{"compound": "trigonal Ag1 Lu1 S2", "space_group": "P3m1, #156", "method": "ML-r2SCANh", "remark": "without LO-TO splitting", "highest Γ-point phonon frequency [cm^-1]": 334}
{"compound": "Ag2BiSnSe4", "space_group": "Pmm2", "method": "ML-r2SCAN+rVV10", "bare plasma frequency ωpl [eV]": 3.29}
{"compound": "a-Si0.63Al0.37O0.087N1.152", "method": "ML-r2SCAN+rVV10", "remark": "a learned potential made the glass", "E-modulus [GPa]": 244}
{"compound": "cubic boron arsenide (110) covered by cubic rhodium silicide (100)", "method": "ML-r2SCAN+rVV10 with HSE06 band edges", "remark": "this method failed a lab check", "Schottky barrier height for electrons [eV]": 1.46}